Predictions of a model fitted to DFT for possibly hypothetical materials (not calculations).

We ran an ML model of the study of a defect (r2SCAN, against HSE06's band edges, with one trapped carrier's self-interaction removed) on phosphorus incorporated on the silicon sublattice in zinc orthosilicate (Zn2SiO4) (space group R-3) (remark: further charges may be stable) and found that its energy of formation of the defect with the Fermi energy at the gap centre, in the growth limit that favours it is -0.92 eV.
We ran ML-r2SCAN+rVV10 with HSE06 band edges on interstitial tellurium in Ge4Te3S (space group P-1) (in the growth regime where the defect forms most readily) (remark: further charges may be stable) and found that its ΔHf (EF = E_VBM + Eg/2) is 1.98 eV.
We ran ML-r2SCAN+rVV10 with HSE06 band edges on Cl on F's site in CdSb2F12 (space group P-1) (in the growth that favours it most) (remark: further charges may be stable) and found that its ΔHf (EF = E_VBM + Eg/2) is 0.39 eV.
When the arsenic vacancy in MgSnAs2 (space group I-42d) (in the growth regime where the defect forms most readily) is calculated with ML-r2SCAN with HSE06 band edges (remark: further charges may be stable), the ΔHf (EF = E_VBM + Eg/2) is 1.88 eV.
When the tungsten vacancy in Li5Nb5WO18 (space group P3) (in the growth regime where the defect forms most readily) is calculated with ML-r2SCAN+rVV10 with HSE06 band edges (remark: further charges may be stable), the ΔHf (EF = E_VBM + Eg/2) is 6.18 eV.
We ran ML-r2SCAN+rVV10 with HSE06 band edges on sodium incorporated on the cesium sublattice in Cs2RbPaS4 (space group P2/m) (in the growth regime where the defect forms most readily) (remark: further charges may be stable) and found that its ΔHf (EF = E_VBM + Eg/2) is 0.40 eV.
We ran ML-r2SCAN+rVV10 with HSE06 band edges on sulfur incorporated on the selenium sublattice in Ga2Se5 (space group I4/m) (in the growth regime where the defect forms most readily) (remark: further charges may be stable) and found that its ΔHf (EF = E_VBM + Eg/2) is 0.12 eV.
When magnesium incorporated on the silver sublattice in LiAgB2I4F4 (space group P-1) (in the growth regime where the defect forms most readily) is calculated with ML-r2SCAN with HSE06 band edges (remark: further charges may be stable), the ΔHf (EF = E_VBM + Eg/2) is 2.39 eV.